Estimated by a model fitted to DFT

Calculations on the C–vacancy complex (C_O–Va_Si) in α-quartz silicon dioxide with surrogate HSE06 yield a binding energy (positive if they attract) (between neutral defects) of 6.77 eV.
Calculations on the F–F complex (F_Te–F_i) in sphalerite-type cadmium telluride with estimated HSE06 yield a binding energy (positive if they attract) (F_Te(+1) + F_i(-1) → F_Te–F_i(0)) of 0.99 eV.